{"formula": "LuTi12Ga2Fe12Au3", "sg": "P-3m1", "xc": "ML-r²SCAN", "bulk elastic modulus [GPa]": 127}
{"formula": "ZnFe2HfC2O4F12", "sg": "C2/c", "xc": "ML-HSE06", "estimated band gap [eV]": 4.62}